Estimates for ideal, clean interfaces

At the ML-r2SCAN+rVV10 level, the Co (0001) [P6_3/mmc]/Cs2TeBr6 (111) [Fm-3m] interface (remark: this method failed a lab check: work of separation) shows a work of separation of 0.9 J/m².

According to ML-r2SCAN+rVV10, the Cu2GeTe3 (121) [Imm2]/Li2Se (110) [Fm-3m] interface (remark: this method failed a lab check: work of separation) has a work of separation of 0.4 J/m².